Estimates, from a fitted model

Columns: ML-estimated Debye characteristic temperature [K]; ML-estimated volume per atom [Å³]
PrCr2Ge2C: 392 15.26
Nb3LaSr3S12: 284 23.2
GdNi2.23Fe0.77 (R-3m, rhombohedral): 274 15.36
EuPd13 (Fm-3c, cubic): 256 15.88
Al3Yb8: 160 31.0
MnFe6Sb: 340 13.06
Fe0.9Ni0.1: 421 11.92
GaCa3O: 365 22.1
Sr2CuTe0.68S0.32O6: 386 12.59
GeNaS2: 258 22.8
Cu0.27K0.03NbO2: 482 11.72
GdSn1.43Ge0.57: 228 24.7
LaZr2.85Hf0.15 (Pm-3m, cubic): 221 26.1
Ru0.01Os0.99: 476 14.02
Re0.34Mo0.66: 385 15.23
Pt3Bi2: 179 20.2
EuCaF5: 364 13.29
P0.96As0.04: 306 20.4
HfGePd2: 212 16.04
Tm12Fe2.2Ga2.8: 222 24.6
AlTb3: 191 27.2
TaZr: 164 20.5
SmBiSe: 197 27.3
Ni14Tb3Si4P9: 426 13.07